Rough figures, taken from calculations and perturbed at random

monoclinic HfO<sub>2</sub>, F–Y complex (F<sub>O</sub>–Y<sub>Hf</sub>) | approximate HSE | binding energy E<sub>b</sub> for F<sub>O</sub><sup>1+</sup> + Y<sub>Hf</sub><sup>1-</sup> ⇌ (F<sub>O</sub>–Y<sub>Hf</sub>)<sup>0</sup> (energy cost of separating the pair): 0.16 eV